trigonal Au₁₁SnMn₂Y₁₂ (P3̄m1, #164) by ML-r2SCAN meta-GGA → average volume per atom 23.1 Å3/atom
orthorhombic VSrSbO₆ (Pbcn, #60) by ML-r²SCAN+U → F_vib including zero-point energy at 50 K 70.5 meV/atom